Estimates from a network trained on simulations for real and hypothetical materials (not calculations).

amorphous As62La38 oxide by ML-r2SCAN+rVV10 (remark: a learned potential made the glass) -> formation energy -2.44 eV/atom
MoSi-ended trimolybdenum silicide (001)/iridium(111) interface by ML-r2SCAN+rVV10 (remark: this method failed a lab check) -> work of separation 4.79 J/m²
C12H15NOS in P3, #143, (10-10) surface plane, from the bulk band edges by ML-HSE06 -> ionization potential 5.56 eV
Al6InSb3Pd29 in Cmm2, #35 by ML-r2SCAN -> resistivity at 300 K 26.9 μΩ cm
Zr2Rh/zinc telluride (001) interface by ML-r2SCAN -> interface energy 0.13 J/m²
Mo3ReC4 in P-6m2, #187 by ML-r2SCAN -> predicted band gap 0.00 eV
In2Ni3As2Au6 in P2_1, #4, (001) surface plane by ML-PBEsol -> surface energy 0.78 J/m²
Ga22Se53Si25 glass by ML-r2SCAN+D3 (remark: a learned potential made the glass) -> formation energy -0.36 eV/atom
ordered Ge0.9375Sn0.0625Se in Im-3m, #229, (100) surface plane by ML-r2SCAN -> surface energy 0.17 J/m²
V3O2P4 in C2/m, #12 by ML-HSE06 -> predicted band gap 0.00 eV
tantalum hemicarbide (0001)/cobalt(0001) interface by ML-r2SCAN+rVV10 (remark: this method failed a lab check) -> work of separation 5.37 J/m²
Pd5Zn12In2 in Pm by ML-r2SCAN -> plasma frequency 5.13 eV